Estimates from a network trained on simulations for materials that may not exist (not simulated directly):

ML-r²SCAN+rVV10 gives C4H8N2O3 (P21/c) a conduction-band effective mass of 5.6 m0. ML-r2SCAN predicts that Mg6IrAg2 (P-3m1) has an ω_p of 6.04 eV.